Task: estimate the ML-HSE06 result for amorphous As6Se41S53 (at.%) (remark: a learned potential made the glass).
Answer: predicted band gap excluding tail states 2.7 eV

Q: What does ML-HSE06 give for amorphous As20Ge3Si4Se73 (remark: a learned potential made the glass)?
A: The predicted band gap excluding tail states is 2.3 eV.

Task: estimate the ML-r²SCAN result for amorphous Mg0.68Si0.32O0.86N0.3 (remark: a learned potential made the glass).
Answer: predicted gap with tail states 3.0 eV

Q: What does ML-r2SCAN+D3 give for amorphous Ge19S71Se10 (remark: a learned potential made the glass)?
A: The predicted band gap excluding tail states is 2.3 eV.

Q: What does ML-r²SCAN give for amorphous Mg0.42Si0.37La0.21O1.11N0.24 (remark: a learned potential made the glass)?
A: The predicted gap with tail states is 3.3 eV.

Task: estimate the ML-HSE06 result for amorphous Ga41Si12As16Se31 (at.%) (remark: a learned potential made the glass).
Answer: predicted band gap excluding tail states 2.2 eV

Q: What does ML-r2SCAN+D3 give for amorphous Ge14Se39S47 (at.%) (remark: a learned potential made the glass)?
A: The predicted band gap excluding tail states is 2.0 eV.

Task: estimate the ML-r²SCAN result for amorphous Si0.6Sr0.4O0.8N0.53 (remark: a learned potential made the glass).
Answer: predicted gap with tail states 3.1 eV

Q: What does ML-HSE06 give for amorphous SiO2–Al2O3–Y2O3–La2O3 (54 mol% SiO2, 16.8 mol% Al2O3, 16.8 mol% Y2O3, 12.4 mol% La2O3) (remark: a learned potential made the glass)?
A: The predicted gap with tail states is 5.7 eV.

Task: estimate the ML-HSE06 result for amorphous Al2O3–SrO–Y2O3–SiO2 (46.4 mol% Al2O3, 32 mol% SrO, 13.6 mol% Y2O3, 8 mol% SiO2) (remark: a learned potential made the glass).
Answer: predicted gap with tail states 5.1 eV

Q: What does ML-r²SCAN give for amorphous Si73Sr20Ti7 oxide (remark: a learned potential made the glass)?
A: The predicted gap with tail states is 3.4 eV.

Q: What does ML-r²SCAN give for amorphous Si61Sc39 oxynitride with 30% N (remark: a learned potential made the glass)?
A: The predicted gap with tail states is 3.2 eV.

Task: estimate the ML-r²SCAN result for amorphous Si60La30Y10 oxide (remark: a learned potential made the glass).
Answer: predicted gap with tail states 4.6 eV

Task: estimate the ML-r²SCAN result for amorphous As78Th22 oxynitride with 22% N (remark: a learned potential made the glass).
Answer: predicted gap with tail states 2.7 eV

Q: What does ML-HSE06 give for amorphous TeO2–Al2O3 (91.3 mol% TeO2, 8.7 mol% Al2O3) (remark: a learned potential made the glass)?
A: The predicted gap with tail states is 3.4 eV.

Q: What does ML-HSE06 give for amorphous Al2O3–SiO2–Ta2O5 (30.2 mol% Al2O3, 56.1 mol% SiO2, 13.7 mol% Ta2O5) (remark: a learned potential made the glass)?
A: The predicted gap with tail states is 5.0 eV.

Q: What does ML-HSE06 give for amorphous Ga22Ge15Si8Te55 (at.%) (remark: a learned potential made the glass)?
A: The predicted band gap excluding tail states is 1.6 eV.

Q: What does ML-r²SCAN give for amorphous SiO2–Sc2O3–MgO (90.3 mol% SiO2, 7.5 mol% Sc2O3, 2.2 mol% MgO) (remark: a learned potential made the glass)?
A: The predicted gap with tail states is 4.6 eV.

Task: estimate the ML-HSE06 result for amorphous Ge16Sb19S65 (at.%) (remark: a learned potential made the glass).
Answer: predicted band gap excluding tail states 2.8 eV

Task: estimate the ML-HSE06 result for amorphous Al47Si38Sr15 oxynitride with 6% N (remark: a learned potential made the glass).
Answer: predicted gap with tail states 4.8 eV

Task: estimate the ML-HSE06 result for amorphous As21Sb32S47 (at.%) (remark: a learned potential made the glass).
Answer: predicted band gap excluding tail states 2.1 eV

Q: What does ML-r²SCAN give for amorphous Si0.92Y0.08O1.71N0.17 (remark: a learned potential made the glass)?
A: The predicted gap with tail states is 4.1 eV.

Q: What does ML-r2SCAN+D3 give for amorphous Ge11Si13Te76 (at.%) (remark: a learned potential made the glass)?
A: The predicted band gap excluding tail states is 1.0 eV.

Q: What does ML-HSE06 give for amorphous SiO2–La2O3–Sc2O3 (88.3 mol% SiO2, 8.4 mol% La2O3, 3.4 mol% Sc2O3) (remark: a learned potential made the glass)?
A: The predicted gap with tail states is 5.8 eV.

Q: What does ML-r²SCAN give for amorphous Al2O3–SiO2 (61.3 mol% Al2O3, 38.7 mol% SiO2) (remark: a learned potential made the glass)?
A: The predicted gap with tail states is 4.3 eV.

Task: estimate the ML-r²SCAN result for amorphous Si0.75Sc0.18Ti0.07O1.02N0.6 (remark: a learned potential made the glass).
Answer: predicted gap with tail states 2.3 eV

Q: What does ML-HSE06 give for amorphous Si39La35Ti19Y7 oxide (remark: a learned potential made the glass)?
A: The predicted gap with tail states is 4.9 eV.

Q: What does ML-HSE06 give for amorphous Ti51Si38Mg11 oxynitride with 39% N (remark: a learned potential made the glass)?
A: The predicted gap with tail states is 2.9 eV.

Task: estimate the ML-HSE06 result for amorphous Si76La24 oxynitride with 29% N (remark: a learned potential made the glass).
Answer: predicted gap with tail states 4.5 eV

Task: estimate the ML-r2SCAN+D3 result for amorphous As60Te36Se4 (at.%) (remark: a learned potential made the glass).
Answer: predicted band gap excluding tail states 1.1 eV

Task: estimate the ML-HSE06 result for amorphous As67Al33 oxynitride with 34% N (remark: a learned potential made the glass).
Answer: predicted gap with tail states 3.5 eV

Task: estimate the ML-HSE06 result for amorphous Si31Te33Se36 (remark: a learned potential made the glass).
Answer: predicted band gap excluding tail states 2.2 eV